A fitted model's guesses for real and hypothetical materials (not calculations):

We ran ML-HSE06+D3 on orthorhombic Sn2AlAgP4 [Pmn21, No. 31] and found that its predicted band gap is 1.27 eV.
When tetragonal BiNa3Se3O2 [I4mm, No. 107] is calculated with ML-HSE06, the predicted band gap is 0.97 eV.